amorphous Hf5Se85Te10
functional: ML-r2SCAN with HSE06's shift
remark: a learned potential made the glass; this method failed a lab check
predicted E_g (Tauc): 1.20 eV

a-Ta0.49Si0.36Al0.09Sc0.06O1.248N0.615
functional: ML-r2SCAN meta-GGA
remark: a learned potential made the glass
predicted electronic gap counting tail states: 2.55 eV

Cs2CuVSe4 (Fddd)
functional: ML-r2SCAN and r2SCAN+rVV10
static ε_r: 7.6

Sn(100) on Hf-ended SrHfO3(010) (orthorhombic perovskite structure)
functional: ML-r2SCAN+rVV10
remark: this method failed a lab check
ideal work of separation: 0.69 J/m²

Sr3La3Si2P3O19 (P3221), N_O
functional: ML-r2SCAN with HSE06 band edges
remark: further charges may be stable
transition level ε(0/1−) measured from the VBM: 2.11 eV

SiSeS (P21/c), Al_Si, in the growth regime where the defect forms most readily
functional: ML-r2SCAN+rVV10 with HSE06 band edges
remark: further charges may be stable
E_form (E_F at midgap): 0.25 eV

WPd4PtAs (I41/amd)
functional: ML-r2SCAN meta-GGA
predicted bandgap: 0.00 eV

amorphous Sc0.9B0.1O1.5 on monolayer WS2
functional: ML-r2SCAN with hybrid band edges
remark: a learned potential made the glass; this method failed a lab check
band offset CBM(Sc0.9B0.1O1.5) − CBM(WS2): 2.38 eV

film of Zr0.9Ba0.1O1.9 on InAlAs2
functional: ML-r2SCAN with hybrid band edges
remark: a learned potential made the glass; this method failed a lab check
band offset CBM(Zr0.9Ba0.1O1.9) − CBM(InAlAs2): 1.45 eV

PbTiO3/AgTaO3 heterojunction, coherently strained to (001)-oriented Ba0.5Sr0.5TiO3
functional: an ML model of a dielectric-dependent hybrid + spin-orbit coupling
remark: this method failed a lab check
band offset VBM(PbTiO3) − VBM(AgTaO3): 0.55 eV

CaSi4O9 (C2), (13-1) face
functional: ML-r2SCAN meta-GGA
surface energy per unit area: 1.39 J/m²

a-Al0.44Y0.29Hf0.27O0.904N0.487
functional: ML-r2SCAN+rVV10
remark: a learned potential made the glass
ΔE_f: -2.82 eV atom⁻¹